Surrogate-model predictions

At the ML-estimated r²SCAN+rVV10 level, Tl(0001) on TiSi(001) (FeB structure) (remark: this method has passed no lab check, and failed one on pairs that react) shows an interfacial work of separation of 1.32 J/m^2.
At the ML-estimated r²SCAN+rVV10 level, P-6m2 WC(10-11) on P63/m Si3N4(10-10) (remark: this method failed a lab check: work of separation) shows an interfacial work of separation of 4.04 J/m^2.
At the ML-estimated r²SCAN+rVV10 level, In(001)/YPo(100) shows an interfacial work of separation of 1.11 J/m^2.
According to ML-estimated r²SCAN+rVV10, P63/mmc Ti2GaC(0001) on Fd-3m LaPt2(111) has an interfacial work of separation of 3.43 J/m^2.
According to ML-estimated r²SCAN+rVV10, Pt(100)/PtAl(110) has an interfacial work of separation of 4.35 J/m^2.
At the ML-estimated r²SCAN+rVV10 level, Rh(001) in contact with trigonal boria-structured B$_2$O$_3$(01$\bar{1}$1) (remark: this method failed a lab check: a work of adhesion's change between two substrates) shows an interfacial work of separation of 0.55 J/m^2.
According to ML-estimated r²SCAN+rVV10, Pd$_7$Se$_4$(010)/HfSi(210) has an interfacial work of separation of 2.64 J/m^2.
According to ML-estimated r²SCAN+rVV10, Ag(100)/CaWO$_4$(001) (remark: this method failed a lab check: work of separation) has an interfacial work of separation of 0.53 J/m^2.
According to ML-estimated r²SCAN+rVV10, Fm-3m TaC(100) on P4/nmm Ba2OTe(001) (remark: this method failed a lab check: work of separation) has an interfacial work of separation of 0.63 J/m^2.
At the ML-estimated r²SCAN+rVV10 level, Fd-3m LiZn(100) on Fm-3m Al(100) shows an interfacial work of separation of 1.69 J/m^2.
According to ML-estimated r²SCAN+rVV10, BaAg$_5$(10$\bar{1}$0)/CuAu(101) has an interfacial work of separation of 2.03 J/m^2.
According to ML-estimated r²SCAN+rVV10, Rh(111)/CaGeN$_2$(101) (remark: this method failed a lab check: work of separation) has an interfacial work of separation of 2.5 J/m^2.